## V8P2C7(01-16) [P-3m1]
ML-DFT (PBEsol) results
work function: 4.45 eV